Output of a DFT surrogate for materials that may not exist

Y5Ge3 on InAlAs2(110) by ML-r2SCAN meta-GGA → interface energy -0.72 J/m²
Ru2B3 on AlN(000-1) by ML-r2SCAN meta-GGA → interface energy 1.98 J/m²